Ba7Nb4TeO20 (P3m1, #156) was studied in ML-r2SCAN shifted to the HSE06 gap, where its refractive index n in the crystallographic c direction at λ = 589 nm equals 2.1. K4Na3NbGa2O9 (R-3m) was studied in ML-r2SCAN shifted to the HSE06 gap, where its refractive index n in the crystallographic c direction at λ = 589 nm equals 1.8. Within ML-r2SCAN shifted to the HSE06 gap + spin-orbit coupling, Cu2Bi2SeSO2 (P4/nmm, #129) is found to have a refractive index n in the crystallographic c direction at λ = 589 nm of 4.2. LiY3Ti2O9 (P-3m1, #164) was studied in ML-r2SCAN shifted to the HSE06 gap, where its refractive index n in the crystallographic c direction at λ = 589 nm equals 2.1. Within ML-r2SCAN shifted to the HSE06 gap, Li5NbO5 (C2/c) is found to have a refractive index n in the crystallographic c direction at λ = 589 nm of 1.8. Within ML-r2SCAN shifted to the HSE06 gap, Ca4GeSi (R-3m) is found to have a refractive index n in the crystallographic c direction at λ = 589 nm of 4.1. Within ML-r2SCAN shifted to the HSE06 gap, La2PH2Br (P-3m1, #164) is found to have a refractive index n in the crystallographic c direction at λ = 589 nm of 3.0. LuBi3O4Cl4 (Pmm2, #25) was studied in ML-r2SCAN+rVV10 shifted to the HSE06 gap, where its refractive index n in the crystallographic c direction at λ = 589 nm equals 2.2. Within ML-r2SCAN shifted to the HSE06 gap, YMgAuO3 (Cm, #8) is found to have a refractive index n in the crystallographic c direction at λ = 589 nm of 2.2. Ba4TmScTi4O15 (Cmmm, #65) was studied in ML-r2SCAN shifted to the HSE06 gap, where its refractive index n in the crystallographic c direction at λ = 589 nm equals 2.3. Within ML-r2SCAN shifted to the HSE06 gap, melilite-type Ca2MgGe2O7 is found to have a refractive index n in the crystallographic c direction at λ = 589 nm of 1.7. Within ML-r2SCAN shifted to the HSE06 gap, Nd2Ti3O8Br2 (Pbcn, #60) is found to have a refractive index n in the crystallographic c direction at λ = 589 nm of 2.2. Within ML-r2SCAN shifted to the HSE06 gap, Bi(SO3)F (P2_1/m, #11) is found to have a refractive index n in the crystallographic c direction at λ = 589 nm of 1.9. Within ML-r2SCAN+rVV10 shifted to the HSE06 gap, Rb2(SH)Br (P2_1/m, #11) is found to have a refractive index n in the crystallographic c direction at λ = 589 nm of 1.7. KCaScCl6 (P-31c, #163) was studied in ML-r2SCAN+U+rVV10 shifted to the HSE06 gap, where its refractive index n in the crystallographic c direction at λ = 589 nm equals 1.7. Na2Nb4O11 (R-3c, #167) was studied in ML-r2SCAN shifted to the HSE06 gap, where its refractive index n in the crystallographic c direction at λ = 589 nm equals 2.3. Within ML-r2SCAN shifted to the HSE06 gap, Ag5(PO4)Se (P3m1, #156) is found to have a refractive index n in the crystallographic c direction at λ = 589 nm of 2.7. Within ML-r2SCAN shifted to the HSE06 gap, Sn2Ge9Si4 (C222_1, #20) is found to have a refractive index n in the crystallographic c direction at λ = 589 nm of 5.3. layered hexagonal MgMoN2 was studied in ML-r2SCAN shifted to the HSE06 gap, where its refractive index n in the crystallographic c direction at λ = 589 nm equals 3.1. Within ML-r2SCAN shifted to the HSE06 gap, Ca5(BO3)3Cl (C222_1, #20) is found to have a refractive index n in the crystallographic c direction at λ = 589 nm of 1.7. Within ML-r2SCAN+U shifted to the HSE06 gap, AlFeMnF6 (P312, #149) is found to have a refractive index n in the crystallographic c direction at λ = 589 nm of 1.5. Within ML-r2SCAN+rVV10 shifted to the HSE06 gap, BaSrCa2SbPO (P2_1, #4) is found to have a refractive index n in the crystallographic c direction at λ = 589 nm of 3.0. Within ML-r2SCAN shifted to the HSE06 gap, LiTaMoO6 (C2/c, #15) is found to have a refractive index n in the crystallographic c direction at λ = 589 nm of 2.3. LiC4PSb4F2 (Pbcm, #57) was studied in ML-r2SCAN shifted to the HSE06 gap, where its refractive index n in the crystallographic c direction at λ = 589 nm equals 3.1.